compound; space group; case; functional; surface formation energy [J/m^2]
Th2OsBr2; No. 25; (101) surface plane; ML-r2SCAN; 0.31